# Surrogate-model predictions for materials that may not exist (not first-principles results)

With ML-r²SCAN, we obtain for CrPd3Ge2 (space group Pmc21) an unscreened Drude plasma energy of 2.89 eV. Calculations on monoclinic Fe$_4$Ni$_{15}$Ge (space group C2/m, No. 12) with ML-r²SCAN yield an unscreened Drude plasma energy of 4.96 eV. Calculations on cubic TiMnPSe$_2$ (space group Fm$\bar{3}$m, No. 225) with ML-r2SCAN+rVV10 yield an unscreened Drude plasma energy of 2.93 eV. With ML-r²SCAN, we obtain for Mg9Sc4Zn48Ag3Pt (space group Pm) an unscreened Drude plasma energy of 4.33 eV. Calculations on hexagonal LaIr$_6$Sn$_4$ (space group P$\bar{6}$m2, No. 187) with ML-r²SCAN yield an unscreened Drude plasma energy of 2.74 eV. Calculations on monoclinic Ca$_3$Ir$_2$Si$_4$ (space group C2/m, No. 12) with ML-r²SCAN yield an unscreened Drude plasma energy of 3.24 eV. Calculations on Sr5AuZn4 (space group P4/mmm) with ML-r²SCAN yield an unscreened Drude plasma energy of 4.69 eV. Calculations on monoclinic Al$_{14}$Ni$_3$Ge$_6$Mo (space group C2/m, No. 12) with ML-r²SCAN yield an unscreened Drude plasma energy of 3.10 eV. With ML-r²SCAN, we obtain for tetragonal SrPt$_2$O$_4$ (space group I4$_1$/a, No. 88) an unscreened Drude plasma energy of 2.23 eV. Calculations on triclinic Zn$_7$Ga$_3$ (space group P$\bar{1}$, No. 2) with ML-r²SCAN yield an unscreened Drude plasma energy of 7.79 eV. Calculations on rhombohedral NaSn$_6$As$_7$ (space group R$\bar{3}$, No. 148) with ML-r²SCAN yield an unscreened Drude plasma energy of 2.82 eV. Calculations on orthorhombic Zr$_2$Fe$_5$B$_4$ (space group Fmmm, No. 69) with ML-r²SCAN yield an unscreened Drude plasma energy of 3.00 eV. Calculations on CaDy3Ni8Ge8 (space group I4/mmm) with ML-r²SCAN yield an unscreened Drude plasma energy of 4.15 eV. With ML-r²SCAN, we obtain for Ca2CuAg (space group P21/m) an unscreened Drude plasma energy of 4.77 eV. Calculations on Y5ZrAs6 (space group R3) with ML-r²SCAN yield an unscreened Drude plasma energy of 3.00 eV. Calculations on rhombohedral Sc$_4$Rh$_2$CuZn (space group R$\bar{3}$m, No. 166) with ML-r²SCAN yield an unscreened Drude plasma energy of 5.01 eV. Calculations on tetragonal Mg$_{10}$AlZnPt$_8$ (space group I$\bar{4}$m2, No. 119) with ML-r²SCAN yield an unscreened Drude plasma energy of 5.39 eV. With ML-r²SCAN, we obtain for La2RhPtSn4 (space group Amm2) an unscreened Drude plasma energy of 4.09 eV. Calculations on VNiPdCo (space group F-43m) with ML-r²SCAN yield an unscreened Drude plasma energy of 3.29 eV. With ML-r²SCAN, we obtain for Sr8Ca3Zn2Pt5Rh2 (space group I-42m) an unscreened Drude plasma energy of 2.26 eV. Calculations on orthorhombic Mg$_4$Be$_2$Al$_3$As$_9$ (space group Fmmm, No. 69) with ML-r²SCAN yield an unscreened Drude plasma energy of 3.16 eV. With ML-r²SCAN, we obtain for RhV5Zn6 (space group Immm) an unscreened Drude plasma energy of 2.54 eV. With ML-r²SCAN, we obtain for tetragonal Y$_2$Pt$_9$Mn (space group P4/mmm, No. 123) an unscreened Drude plasma energy of 4.17 eV. With ML-r²SCAN, we obtain for tetragonal Zn$_4$AgPdPt$_2$ (space group I4/mmm, No. 139) an unscreened Drude plasma energy of 7.08 eV. Calculations on tetragonal Y$_3$ZrCu$_{12}$ (space group P4/mmm, No. 123) with ML-r²SCAN yield an unscreened Drude plasma energy of 4.26 eV. With ML-r²SCAN, we obtain for La2TiGa4PdAu7 (space group F-43m) an unscreened Drude plasma energy of 3.63 eV. Calculations on tetragonal Hf$_2$FeNi$_9$ (space group P4/mmm, No. 123) with ML-r²SCAN yield an unscreened Drude plasma energy of 2.53 eV. Calculations on Ca3Zr2Rh3Pb (space group I4/mmm) with ML-r²SCAN yield an unscreened Drude plasma energy of 2.77 eV. Calculations on cubic La$_3$Mn$_3$Bi$_4$ (space group I$\bar{4}$3d, No. 220) with ML-r2SCAN+rVV10 yield an unscreened Drude plasma energy of 1.13 eV. With ML-r²SCAN, we obtain for trigonal TiMnCu$_5$Pd$_2$Au (space group P$\bar{3}$m1, No. 164) an unscreened Drude plasma energy of 3.74 eV. With ML-r²SCAN, we obtain for Nb2RhGe2 (space group C2/m) an unscreened Drude plasma energy of 2.54 eV. Calculations on monoclinic Hf$_4$RhPd (space group C2/m, No. 12) with ML-r²SCAN yield an unscreened Drude plasma energy of 4.36 eV.